Machine-learning estimates for possibly hypothetical materials (not simulated directly):

When Al36Si3GeRu12 (space group R-3c) is calculated with ML-r2SCAN meta-GGA, the heat of formation is -0.47 eV atom⁻¹. We ran ML-r2SCAN meta-GGA on Al2 N3 Pt5 Rh5 (space group Aem2, no. 39) and found that its heat of formation is -0.32 eV atom⁻¹. When Y2Al3In3Pt2 (space group Pma2) is calculated with ML-r2SCAN meta-GGA, the heat of formation is -0.83 eV atom⁻¹. We ran ML-r2SCAN meta-GGA on Al12 La2 Mn3 Si1 Th6 (space group Pmc2<sub>1</sub>, no. 26) and found that its heat of formation is -0.44 eV atom⁻¹. When F7 Hf1 Rb1 S1 (space group P2<sub>1</sub>, no. 4) is calculated with ML-r²SCAN+rVV10, the heat of formation is -3.22 eV atom⁻¹. When Ni1 Se2 Te1 Y4 (space group P2/m, no. 10) is calculated with ML-r²SCAN+rVV10, the heat of formation is -1.48 eV atom⁻¹. We ran ML-r²SCAN+U on Mg2TiTa2O8 (space group C2/c) and found that its heat of formation is -3.12 eV atom⁻¹. We ran ML-r²SCAN+rVV10 on C<sub>4</sub>H<sub>13</sub>NO<sub>6</sub>P<sub>2</sub>Zn (space group P-1, no. 2) and found that its heat of formation is -0.86 eV atom⁻¹. We ran ML-r2SCAN meta-GGA on B1 Be12 Hf20 (space group P2/m, no. 10) and found that its heat of formation is -0.14 eV atom⁻¹. We ran ML-r2SCAN meta-GGA on Al1 Ge1 Sb1 Zn1 (space group P2<sub>1</sub>, no. 4) and found that its heat of formation is -0.04 eV atom⁻¹. When Os7 Pr23 Tl4 (space group P6<sub>3</sub>mc, no. 186) is calculated with ML-r2SCAN meta-GGA, the heat of formation is -0.25 eV atom⁻¹. When Th7TaCr4As12 (space group P-4m2) is calculated with ML-r2SCAN meta-GGA, the heat of formation is -1.07 eV atom⁻¹. We ran ML-DFT (PBEsol) on Hf3 Se2 Te2 (space group Cmmm, no. 65) and found that its heat of formation is -0.95 eV atom⁻¹. We ran ML-r2SCAN meta-GGA on F6 Fr1 Hg1 Na1 (space group P312, no. 149) and found that its heat of formation is -1.95 eV atom⁻¹. When Cl4 In1 (space group C2/m, no. 12) is calculated with ML-r²SCAN+rVV10, the heat of formation is -1.16 eV atom⁻¹. We ran ML-r2SCAN meta-GGA on BaRu4B4 (space group P42/n) and found that its heat of formation is -0.30 eV atom⁻¹. We ran ML-r²SCAN+rVV10 on In5 Te8 Tl1 (space group P2<sub>1</sub>, no. 4) and found that its heat of formation is -0.43 eV atom⁻¹. We ran ML-r²SCAN+rVV10 on As5 B1 Cu2 H15 I2 N10 (space group P-1, no. 2) and found that its heat of formation is -0.30 eV atom⁻¹. When As11 Ba3 Li23 Ti1 (space group Cm, no. 8) is calculated with ML-r2SCAN meta-GGA, the heat of formation is -0.93 eV atom⁻¹. We ran ML-r²SCAN+rVV10 on C<sub>14</sub>H<sub>13</sub>BrN<sub>2</sub>Se<sub>2</sub>S (space group P-1, no. 2) and found that its heat of formation is 0.00 eV atom⁻¹. When O12 S1 Se2 Sr15 (space group Immm, no. 71) is calculated with ML-r²SCAN+rVV10, the heat of formation is -2.88 eV atom⁻¹. When Ga1 Mg1 O4 Sb1 (space group Imma, no. 74) is calculated with ML-r²SCAN+U, the heat of formation is -2.06 eV atom⁻¹. When As3 Sc10 Te3 (space group P-62m, no. 189) is calculated with ML-r²SCAN+rVV10, the heat of formation is -1.10 eV atom⁻¹. We ran ML-r²SCAN+rVV10 on As2 Sn1 Te4 (space group C2/m, no. 12) and found that its heat of formation is -0.05 eV atom⁻¹.